# Properties predicted by machine learning (not first-principles results)

Crystal; Symmetry; Method; Remark; Predicted band-gap energy [eV]
chromium palladium nitride (Cr₂Pd₂N); R3̄m; ML-hybrid DFT (HSE06); -; 0.0
BeGeO₃; R3̄; ML-evGW0; -; 7.3
molybdenum selenide (Mo₂Se); C2/m; ML-hybrid DFT (HSE06); -; 0.0
C12H16B2CaO6; P-1; ML-hybrid DFT (HSE06); -; 5.1
niobium nickel silicide (Nb₂Ni₃Si); R3̄m; ML-hybrid DFT (HSE06); -; 0.0
Cu₄(H₃PO₄)(HSO₄)₂(SO₄); P1; ML-hybrid DFT (HSE06); -; 3.7
HgZn17PdTe18; Pmn21; ML-hybrid DFT (HSE06); -; 1.3
sodium radium yttrium sulfide (NaRaYS₃); P2₁/c; ML-hybrid DFT (HSE06); -; 3.1
C₁₅H₁₅Rb₃OS; P1̄; ML-hybrid DFT (HSE06); -; 3.8
Th(SO4)F2; Fm-3m; ML-hybrid DFT (HSE06); -; 7.6
Na₂Ni₅(PO₄)₄; P1̄; ML-hybrid DFT (HSE06); -; 5.0
CdCuOSe; P6₃/mmc; ML-hybrid DFT (HSE06); -; 0.0
Gd₂InBO₆; P2₁/m; ML-hybrid DFT (HSE06); -; 4.8
Mg(OH)F; P2₁2₁2₁; ML-hybrid DFT (HSE06); -; 7.2
Sc₂TeSe₂; Immm; ML-DD-RSH-CAM with spin-orbit coupling; -; 1.4
Rb₃V₁₃O₂₈F₁₂; I4̄3m; ML-hybrid DFT (HSE06); -; 3.5
In₇As₅Te₃; F222; ML-hybrid DFT (HSE06); -; 0.6
mercury iron vanadium oxide (HgFe₄V₂O₁₂); R3m; ML-hybrid DFT (HSE06); -; 3.1
SrAl₇Zn₇Sb₇Te₂Se₇; P3₁21; ML-GW (G₀W₀@r2SCAN); -; 1.9
Cu-Au-In compound CuAu₆In₃; R3̄; ML-hybrid DFT (HSE06); -; 0.0
C2H6RbO6P; P21/c; ML-hybrid DFT (HSE06); -; 7.2
Tl₄Sb₃AsSe₄S₄; P1; ML-GW (G₀W₀@r2SCAN); -; 1.7
CdZnIn₄Te₄S₄; P4̄; ML-DD-r2SCANH with spin-orbit coupling; -; 1.9
La₄SnSb₂S; I4̄m2; ML-hybrid DFT (HSE06); -; 0.0
bismuth cadmium oxide (Bi₂Cd₃O₆); P1̄; ML-hybrid DFT (HSE06); -; 3.3
TlRhGeS₄; R3̄; ML-HSE06 with spin-orbit coupling; -; 1.9
NaLiTa2Se6; Pm; ML-hybrid DFT (HSE06); -; 0.7
lead iridium vanadium oxide (PbIrV₂O₈); Cmmm; ML-hybrid DFT (HSE06); -; 0.1
DySF; P4/nmm; ML-HSE06+D3; 4f levels left out; 2.2
potassium thorium sulfide (K₃Th₃S₁₁); Aea2; ML-hybrid DFT (HSE06); -; 2.3
Gd2OS2; P21/c; ML-hybrid DFT (HSE06); -; 3.5
Tl₂Cd(CO₃)₂; R3̄m; ML-hybrid DFT (HSE06); -; 4.4